Estimated by a model fitted to DFT

cubic aluminum phosphide (110) with an anti-ThCr2Si2-type Gd2BiO2(103) overlayer | estimated r²SCAN+rVV10 (remark: this method failed a lab check: work of separation) | work per unit area to separate the interface into two free surfaces: 1.12 J m-2
L12 VRh3(110) with an orthorhombic yttrium monosilicide (001) overlayer | estimated r²SCAN+rVV10 | work per unit area to separate the interface into two free surfaces: 4.11 J m-2
orthorhombic Y3Ge5(011) with an orthorhombic yttrium monosilicide (111) overlayer | estimated r²SCAN+rVV10 | work per unit area to separate the interface into two free surfaces: 2.07 J m-2
hexagonal hafnium diboride (10-11) with an orthorhombic diniobium carbide (201) overlayer | estimated r²SCAN+rVV10 | work per unit area to separate the interface into two free surfaces: 3.98 J m-2